Surrogate-model predictions

compound  space group  system  method  remark  result
wurtzite AlN  P63mc  extra Na atom between lattice sites next to one S atom in place of a host N atom  surrogate HSE06  -  binding energy (positive if they attract) (Fermi level at mid-gap) -0.48 eV
hexagonal BN  -  Ga on N's site next to interstitial Cl  ML-predicted HSE06  -  binding energy with pair and constituents neutral 2.86 eV
HfO2  Pca21  Br_i in the +3 charge state, polar orthorhombic  estimated r2SCAN  -  migration barrier 1.66 eV
α-quartz SiO2  -  vacancy of O next to interstitial Cr  ML-HSE06  -  fixed-charge binding energy for v_O(0) + Cr_i(+1) → v_O–Cr_i(+1) 0.93 eV
SiC  -  interstitial N [-2], 3C  ML-predicted HSE06  -  kinetic barrier to long-range diffusion 2.32 eV
wurtzite GaN  -  Re_Ga with a neighbouring V_Ga, q = +1  ML-estimated r2SCAN  -  rate-limiting migration barrier 2.97 eV
beta-Ga2O3  -  Cu_Ga-Zr_Ga complex  ML-predicted HSE06  -  binding energy of the neutral pair 3.04 eV
monoclinic ZrO2  -  Mn_i-O_i complex  ML-predicted HSE06  -  binding energy (positive if they attract) (Mn_i(+2) + O_i(0) → Mn_i–O_i(+2)) 0.85 eV
zinc-blende InP  F-43m  complex formed by an interstitial vanadium atom and a B-on-In substitution  ML-HSE06  -  binding energy of the complex (> 0 is attractive) for (B<sub>In</sub>-vanadium<sub>i</sub>)<sup>+3</sup> from B<sub>In</sub><sup>0</sup> + vanadium<sub>i</sub><sup>+3</sup> 0.6 eV
cubic GaAs  -  As on Ga's site next to Ge on Ga's site  ML-predicted HSE06  -  pair binding energy for a Fermi level at mid-gap -0.1 eV
HfZrO4  Pc  Si in place of one Hf atom beside B in place of one Zr atom, an ordered alloy  ML-HSE06  -  binding energy with pair and constituents neutral 0.87 eV
C  Fd-3m  In on the C site paired with an extra, interstitial O atom  ML-estimated HSE06  -  binding energy associated with In_C(0) + O_i(0) → In_C–O_i(0) 1.83 eV
θ-Al2O3  -  substitutional C on the O sublattice paired with Na substituting for Al  surrogate HSE06  shallow levels aren't counted  ε(+4/+3) referenced to the valence band edge 1.26 eV
diamond cubic Si  -  Ag on Si's site next to Pd on Si's site  surrogate HSE06  -  binding energy of the neutral pair 1.58 eV
CaF2  Fm-3m  Zr_Ca substitution paired with interstitial Cu  ML-estimated HSE06  shallow levels aren't counted  distance of the 0/-1 level below the conduction band 1 eV